Please note that all values here are machine-learned estimates of the indicated method's results, not actual calculations or measurements. Some random noise has been added.

Within the ML-predicted HSE06 approximation, the pair stabilization energy (energy saved by combining two neutral defects into a neutral complex) for the 1NN complex of the F_i defect with substitutional Br on the Si site in silicon takes the value 2.3 eV.
System: the first-neighbour pair formed by one S atom in an interstitial position and Hf at a site normally held by Si in SiGe, ordered as zinc blende (the real alloy is random) (remark: all defects neutral); functional: ML-predicted HSE06; defect-pair binding energy: 1.6 eV.
For a layer of In(101) on a substrate of LiNbO3(11-20) (lithium niobate structure) with P impurities at 7.9e14 cm⁻² sandwiched between them (remark: not checked against measurements), we find the ML-predicted r2SCAN interfacial work of separation to be 0.50 J/m2.
The predicted association energy (energy released on pairing, with all species neutral) for one Al atom in an interstitial position in the first coordination shell of the Au_i defect in β-Si3N4, using ML-predicted HSE06, is 2.3 eV.
With the ML-predicted r2SCAN+rVV10 functional, the work of separation after relaxation for the Re(0001)/β-silicon nitride-type Si3N4(0001) stack with C impurities at 2.0e14 cm⁻² between the layers (remark: this method failed its lab check) works out to 3.3 J/m2.
The ML-predicted r2SCAN+rVV10 value of the relaxed separation energy per unit area for an overlayer of Tl(0001) on BaWO4(001) (scheelite structure) with 9.5 atoms/nm² of Cl at the buried interface (remark: this method failed a lab check: a work of adhesion's change between two substrates) is 0.4 J/m2.
In the ML-predicted r2SCAN description of the Co(0001)-on-TiO2(101) (rutile structure) interface carrying 9.3e14 C atoms per square centimetre (remark: not checked against measurements), the work of separation after relaxation is 0.9 J/m².
In the ML-predicted HSE06 description of interstitial Nb as a nearest neighbour of substitutional Sb on the O site in bixbyite Y2O3 (remark: all defects neutral), the binding energy is 3.9 eV.
Turning to the Mg_Mo substitutional defect adjacent to a single Mn interstitial in bulk 2H-MoS2, the ML-predicted HSE06 pair binding energy (neutral charge states, negative if unbound) amounts to 1.83 eV.
